Values estimated by a neural network for known or invented materials (not simulated directly):

[ML-r2SCAN+rVV10 with HSE06 band edges] TaRuSb (100)/SnO (001) interface: valence band discontinuity ΔEv (positive if higher in TaRuSb) = -0.3 eV